Q: What does ML-r2SCAN+rVV10 give for Ce2InSn2Te4Se4 in I-42d, tetragonal?
A: The daylight transmittance of a 10 nm film is 44.5 %.

Task: estimate the ML-DFT-r2SCAN result for Sc4InC3 in P63/mmc, hexagonal.
Answer: daylight transmittance of a 10 nm film 36.8 %

Task: estimate the ML-DFT-r2SCAN result for PtCu in P63/mmc.
Answer: daylight transmittance of a 10 nm film 24.6 %

Task: estimate the ML-DFT-r2SCAN result for Zr2AuB2 in Cmmm, orthorhombic.
Answer: daylight transmittance of a 10 nm film 36.1 %